ML-r²SCAN gives monoclinic BaPa(PO4)2 (11-1) (#12) (from the bulk band edges) an IP of 4.5 eV. ML-r2SCAN+rVV10 predicts that the Sr2CuO2Cl2 bilayer (remark: this method failed a lab check) has a W_sep of 0.33 J/m². ML-r2SCAN+rVV10 predicts that the YAlO3(010) (orthorhombic perovskite type)–Nb(110) interface (remark: this method failed a lab check) has an ideal work of separation of 2.7 J/m². ML-r²SCAN predicts that amorphous Zr58Ti28Lu14 oxide (remark: a learned potential made the glass) has an ε_s of 23. ML-r²SCAN predicts that tetragonal Ba2Pt3CuAl4 (#115) has a modulus of rigidity (G) of 18 GPa. ML-r2SCAN with hybrid band edges predicts that amorphous Ge0.6Zn0.4O1.6 on GaN (remark: a learned potential made the glass; this method failed a lab check) has a CBO (Ge0.6Zn0.4O1.6 relative to GaN) of 0.6 eV. ML-r²SCAN gives the a-Al2O3/crystalline Zr3WC4 interface, with 2 interfacial O atoms per nm² (remark: a learned potential made the glass) an unrelaxed work of separation of 2.9 J/m². ML-r2SCAN with HSE06 band edges gives CoSn2/AlGaAs2(001) (remark: this method failed a lab check) a barrier height Φ_Bn of 1.0 eV.